These calculated values have been blurred a little, so none is exact.

What does approximate HSE06 give for the pair binding energy (neutral pair from neutral constituents, energy cost of separating the pair) of the C–O complex (CB–ON) in cubic BN (F-43m)? about 2.54 eV.
The approximate r2SCAN functional places the segregation energy normalized by the number of defects for a (11-24) Ru grain boundary containing one B atom in each of interstitial voids 1 and 2 at -2.00 eV.
This section concerns the Cd–P complex (CdGa–PN) in wurtzite GaN (remark: Cd_Ga–P_N can rearrange into a lower defect), whose trap depth E_c − E_t (0/-1) in approximate HSE06 is about 1.84 eV.
Q: What is the approximate r2SCAN migration energy barrier E_m parallel to the (0 0 1) plane for Au_i migration in hexagonal La2O3 (P-3m1, +1 charge state)? A: 0.57 eV.
The approximate HSE06 data give the trap depth E_c − E_t (-1/-2) for a Ga-on-Sb antisite (GaSb) in GaSb-I (remark: Ga_Sb(-1) may not be converged) as 0.51 eV.
Approximate r2SCAN predicts the pair binding energy ((Al_Hf-Al_Zr)^-2 from Al_Hf^-1 + Al_Zr^-1, energy cost of separating the pair) for Al on Hf's site next to Al on Zr's site in HfZrO4 (Pc, an ordered alloy) to be about 0.37 eV.
Next is O as an interstitial at the interface of Si0.5Ge0.5 on Si(111) (0.65×10¹⁴ per cm²) (remark: the alloy is an ordered stand-in), where approximate r2SCAN puts the change in the band offsets of Si0.5Ge0.5 relative to Si at about -0.02 eV.
The E_seg at the most stable site that approximate r2SCAN assigns to W alloyed with Ir (T = 600 K) is -2.16 eV.
Approximate HSE06 | an interstitial fluorine atom at the interface of In0.25Ga0.75N grown on (0001)-oriented GaN (2.85×10¹⁴ cm⁻²) | E_seg (relative to bulk GaN) | -0.64 eV
We consider P in place of Ge or Si at the interface of Ge on Si(111) (1.95×10¹⁴ per cm²), for which the approximate r2SCAN interface segregation energy E_seg with respect to bulk Ge is about -0.34 eV.
Within approximate HSE06, the pair binding energy ((Ga_Zr-Ge_Zr)^+2 from Ga_Zr^+1 + Ge_Zr^+1, energy cost of separating the pair) for Ga on Zr's site next to Ge on Zr's site in monoclinic ZrO2 (P21/c) (remark: the host may rearrange around Ga_Zr–Ge_Zr(+2); the host may rearrange around Ga_Zr(+1)) comes to 0.44 eV.
Approximate r2SCAN pair binding energy ((V_Ti-H_i)^+1 from V_Ti^0 + H_i^+1, energy cost of separating the pair) for the vacancy–H complex (V_Ti–H_i) in tetragonal TiSrO3 (remark: sensitive to the host's soft mode; the perfect host can distort, which the reference lacks; the host may rearrange around v_Ti–H_i(+1); the host may rearrange around v_Ti(0); v_Ti can rearrange into a lower defect): 1.59 eV.
At the approximate HSE06 level, the pair binding energy ((Y_Al-Y_Al)^+1 from Y_Al^0 + Y_Al^+1, energy cost of separating the pair) for the Y–Y complex (YAl–YAl) in α-Al2O3 (R-3c) is 0.31 eV.
The approximate HSE06 trap level E_t − E_v (-1/-2) for an oxygen divacancy (VO–VO) in monoclinic HfO2 (P2_1/c) is about 5.22 eV.
In the case of Si_i migration in monoclinic HfO2 (P2_1/c, +4 charge state), the upper limit on E_mig for 3D diffusion from approximate r2SCAN is about 3.4 eV.
According to approximate PBE0, the pair binding energy ((F_O-Zr_Y)^+1 from F_O^0 + Zr_Y^+1, energy cost of separating the pair) for the F–Zr complex (FO–ZrY) in bixbyite Y2O3 equals 0.32 eV.
The upper limit on E_mig for 3D diffusion obtained with approximate r2SCAN for Sn_i migration in ordered zinc-blende GaInAs2 (P-4m2, +2 charge state) (remark: In r2SCAN a form with the displaced host atom further from the guest, or the host further rearranged, lies up to 0.1 eV below the lowest compact form) is about 0.8 eV.
